At the ML-r2SCAN level, Sr$_{8}$NaAg$_{2}$ (#8) shows a predicted bandgap energy of 0.0 eV. According to ML-r2SCAN+rVV10 with HSE06 band edges, a Sn(100) contact to BiOCl monolayer (remark: this method failed a lab check) has an n-SBH of -0.2 eV. According to ML-r2SCAN+rVV10 with HSE06 band edges, a film of cubic TiN(100) on spinel ZnRh$_{2}$O$_{4}$(111) (remark: this method failed a lab check) has an n-SBH of 0.9 eV. According to ML-r2SCAN, Ca2SnMoO6 (P21/c) has an electron effective mass of 5 m_0. At the ML-r2SCAN level, PrHfIr$_{2}$ (#139) shows a compression modulus of 153 GPa. At the ML-r2SCAN level, La$_{3}$Cu$_{11}$ (#71) shows a compression modulus of 91 GPa. At the ML-r2SCAN+rVV10 on a learned potential's paths level, aluminum vacancy migration in ordered Ga$_{0.25}$Al$_{0.75}$Sb (#215) (ion charge: 3, path: the easiest) shows an activation barrier for hopping of 1.7 eV. According to ML-r2SCAN, a single Ba ↔ Sr site swap in ordered Ba$_{0.25}$Sr$_{0.75}$TiO$_{3}$ (#107) (charge: 0) has an E$_{f}$ (close antisite pair) of 0.0 eV. At the ML-HSE06 + SOC level, an In$_{0.25}$Ga$_{0.75}$As$_{0.1875}$Sb$_{0.8125}$/GaAsSb (56.25% Sb) heterostructure on GaSb(001) (remark: this method failed a lab check) shows a CBM of GaAs$_{0.4375}$Sb$_{0.5625}$ relative to In$_{0.25}$Ga$_{0.75}$As$_{0.1875}$Sb$_{0.8125}$ of -0.1 eV. According to ML-r2SCAN+U, MgUVIn$_{3}$F$_{12}$ (#44) has a shear modulus of elasticity of 18 GPa. According to ML-r2SCAN, Cs$_{3}$Sr$_{2}$PaO$_{6}$ (#164) has a ΔH$_{f}$ of -2.7 eV atom⁻¹. At the ML-r2SCAN level, Ni on BAs(001) shows an interfacial energy per unit area (γ$_{int}$) of 1.0 J/m². At the ML-r2SCAN level, Ba4W2SeO13 (P21) (remark: without LO-TO splitting) shows a highest phonon wavenumber at q = 0 (without LO–TO splitting) of 900 1/cm. At the ML-r2SCAN+rVV10 level, the CoAl(110)/K2NiF4-type Sr$_{2}$TiO$_{4}$(001) interface (remark: this method failed a lab check) shows an interface separation energy of 1.0 J/m². At the ML-r2SCAN level, PuCoC$_{2}$ (#38) shows a compression modulus of 164 GPa. According to ML-HSE06, a V$_\text{O}$ center in Lu$_{3}$ONSe$_{2}$ (#12) (remark: further charges may be stable) has a (+1/0) level relative to the valence band maximum of 2.3 eV. At the ML-r2SCAN level, the interface between Os$_{3}$W and a-ZrO$_{2}$ (remark: a learned potential made the glass; this method failed a lab check) shows an effective work function of 4.4 eV. At the ML-r2SCAN+rVV10 level, Cd6GeTe8 (Imm2) shows a compression modulus of 34 GPa. According to ML-r2SCAN, V4ZnO9F4 (P1) has an ion-clamped dielectric constant of 4.4. At the ML-r2SCAN level, a-Ta$_{2}$O$_{5}$–Al$_{2}$O$_{3}$–SiO$_{2}$ (47 mol% Ta$_{2}$O$_{5}$, 27 mol% Al$_{2}$O$_{3}$, 26.1 mol% SiO$_{2}$) (remark: a learned potential made the glass) shows a ΔE$_{f}$ of -3.0 eV atom⁻¹. At the ML-HSE06 + SOC level, a GaAsSb (31.25% Sb)/In$_{0.625}$Ga$_{0.375}$As$_{0.8125}$P$_{0.1875}$ heterostructure on In$_{0.0625}$Al$_{0.9375}$As(001) (remark: this method failed a lab check) shows a CBM of In$_{0.625}$Ga$_{0.375}$As$_{0.8125}$P$_{0.1875}$ relative to GaAs$_{0.6875}$Sb$_{0.3125}$ of -0.4 eV. According to ML-r2SCAN+rVV10, trigonal SrMg$_{2}$As$_{2}$(0001) with a cubic PbS(100) overlayer (remark: this method failed a lab check) has a work of separation per unit area of 0.8 J/m². At the ML-r2SCAN level, a V$_\text{Ge}$ (q = 0) center in Mn$_{3}$Al$_{29}$Ge$_{3}$ (#166) (Ge-rich) shows a defect formation enthalpy ΔH$_{f}$ of 0.5 eV. At the ML-r2SCAN+rVV10 level, hexagonal SrIn$_{2}$P$_{2}$(10$\bar{1}$0) with an orthorhombic Ti$_{3}$B$_{4}$(001) overlayer (remark: this method failed a lab check) shows a work of separation per unit area of 1.4 J/m². According to ML-r2SCAN, AcMgCdAl$_{2}$ (#127) has a compression modulus of 58 GPa. At the ML-r2SCAN level, the (11$\bar{1}$) surface of La$_{6}$Gd$_{7}$Y$_{3}$O$_{23}$ (#6) (from the bulk band edges) shows a VBM depth below vacuum of 3.0 eV. At the ML-G0W0 with spin-orbit coupling level, Pb$_{3}$Cu$_{3}$(PO$_{4}$)$_{4}$ (#59) shows a predicted bandgap energy of 3.3 eV. According to ML-r2SCAN+rVV10 with HSE06 band edges, orthorhombic MgTi$_{2}$O$_{5}$(001) on top of rhombohedral NaInSe$_{2}$(10$\bar{1}$1), coincidence cell 2 has a VBM of MgTi$_{2}$O$_{5}$ relative to NaInSe$_{2}$ of -1.6 eV. At the ML-r2SCAN level, a-SiO$_{2}$–Sc$_{2}$O$_{3}$ (89.5 mol% SiO$_{2}$, 10.5 mol% Sc$_{2}$O$_{3}$) (remark: a learned potential made the glass) shows a predicted band gap E$_{g}$ including band-tail states of 4.5 eV. According to ML-r2SCAN+rVV10 with HSE06 band edges, the Tl(0001)/B-type pentoxide-type Ta$_{2}$O$_{5}$(100) interface has an n-SBH of 0.4 eV. At the ML-HSE06 level, Pb$_{7}$Cl$_{2}$F$_{12}$ (#174) shows an ion-clamped dielectric constant of 3.6. According to ML-r2SCAN+rVV10 with HSE06 band edges, V vacancy in AgVP2Se6 (P-1) (in the growth that favours it most) (remark: further charges may be stable) has a defect formation energy E^f for a mid-gap Fermi level of 1.1 eV.